| formula | symmetry | method | result |
|---|---|---|---|
| orthorhombic Ga2FeB | Pnma | ML-DFT (r2SCAN) | Drude plasma energy ħΩ_p 2.02 eV |
| rhombohedral Sn6Ni2Pt3 | R32 | ML-DFT (r2SCAN) | Drude plasma energy ħΩ_p 4.20 eV |
| cubic Zn2V6Dy3 | Im-3m | ML-DFT (r2SCAN) | Drude plasma energy ħΩ_p 1.85 eV |
| Zr5In3 | P63/mcm | ML-DFT (r2SCAN) | Drude plasma energy ħΩ_p 2.09 eV |
| monoclinic RuNi3Fe20 | Cm | ML-DFT (r2SCAN) | Drude plasma energy ħΩ_p 4.49 eV |
| Ag3Au2Co3 | Pmmm | ML-DFT (r2SCAN) | Drude plasma energy ħΩ_p 5.48 eV |
| Ru2WFe | Pmma | ML-DFT (r2SCAN) | Drude plasma energy ħΩ_p 4.36 eV |
| orthorhombic Pt3Zr2Si4 | Cmce | ML-DFT (r2SCAN) | Drude plasma energy ħΩ_p 2.76 eV |
| KSn2N | P4/nmm | ML-r2SCAN+rVV10, from the Fermi surface | mean plasma energy ħω_p 3.60 eV |
| Zr9C8 | P-31m | ML-DFT (r2SCAN) | Drude plasma energy ħΩ_p 2.87 eV |
| tetragonal V4BaN5 | I4/m | ML-DFT (r2SCAN) | Drude plasma frequency calculated with r2SCAN 2.38 eV |
| cubic Pd7Ba3B2 | Im-3m | ML-DFT (r2SCAN) | Drude plasma energy ħΩ_p 2.72 eV |
| rhombohedral Ga3Au3Mg | R-3 | ML-DFT (r2SCAN) | Drude plasma frequency calculated with r2SCAN 4.92 eV |
| Pd2NiAu | P4/mmm | ML-DFT (r2SCAN) | Drude plasma energy ħΩ_p 5.89 eV |
| hexagonal CuV4AsC2 | P-6m2 | ML-DFT (r2SCAN) | Drude plasma energy ħΩ_p 2.71 eV |
| tetragonal In2Rh6C | P4/mmm | ML-DFT (r2SCAN) | Drude plasma energy ħΩ_p 3.82 eV |
| orthorhombic Co12U3Si | Fmm2 | ML-DFT (r2SCAN) | Drude plasma frequency calculated with r2SCAN 1.98 eV |
| orthorhombic CaAl7NiSbRh6 | Cmc21 | ML-DFT (r2SCAN) | Drude plasma energy ħΩ_p 3.13 eV |
| monoclinic Ir5Mn | Cm | ML-DFT (r2SCAN) | Drude plasma energy ħΩ_p 4.08 eV |
| Ni5As3O7Mo6 | Pmmn | ML-DFT (r2SCAN) | Drude plasma energy ħΩ_p 1.95 eV |
| tetragonal Rh9VTi2 | P4/mmm | ML-r2SCAN, from the Fermi surface | mean plasma energy ħω_p 5.25 eV |
| Sc3Fe7B2 | P63/mmc | ML-r2SCAN, from the Fermi surface | mean plasma energy ħω_p 2.35 eV |
| tetragonal Ga2Ca | I41/amd | ML-DFT (r2SCAN) | Drude plasma frequency calculated with r2SCAN 3.84 eV |
| hexagonal InZnRh | P-62m | ML-r2SCAN, from the Fermi surface | mean plasma energy ħω_p 5.13 eV |
| CaSc2Pt9 | R-3m | ML-DFT (r2SCAN) | Drude plasma energy ħΩ_p 3.68 eV |
| hexagonal InRhGd | P-62m | ML-DFT (r2SCAN) | Drude plasma energy ħΩ_p 3.08 eV |
| orthorhombic C3Ni5 | Cmmm | ML-DFT (r2SCAN) | Drude plasma energy ħΩ_p 3.74 eV |
| Sc2Pd4CuSn | R-3m | ML-DFT (r2SCAN) | Drude plasma energy ħΩ_p 4.55 eV |
| Sc3ZnTe3 | C2/m | ML-DFT (r2SCAN) | Drude plasma energy ħΩ_p 1.83 eV |
| orthorhombic Zn11As3 | Amm2 | ML-DFT (r2SCAN) | Drude plasma energy ħΩ_p 4.64 eV |
| monoclinic In3Ag2Sr | C2/m | ML-DFT (r2SCAN) | Drude plasma energy ħΩ_p 4.28 eV |
| shandite-type Pb2Pd3S2 | - | ML-DFT (r2SCAN) | Drude plasma energy ħΩ_p 2.55 eV |